Machine-learning estimates, not calculations

compound	method	remark	ideal work of separation (W_sep) [J/m2]
Pm-3n V3Sb(110) on Pnnm PtGe2(110)	estimated r2SCAN+rVV10	-	4.5
Pnma TiB(001) on P63mc AlN(0001)A	estimated r2SCAN+rVV10	this method failed a lab check: work of separation	3.3